Estimated by a model fitted to DFT

When the ($\mathrm{Bi_{C}}$–$\mathrm{Na_{i}}$) defect complex in diamond (carbon) is calculated with ML-predicted HSE06, the binding energy (positive if they attract) (Bi_C(-1) + Na_i(+1) + e⁻ → Bi_C–Na_i(-1)) is 2.02 eV.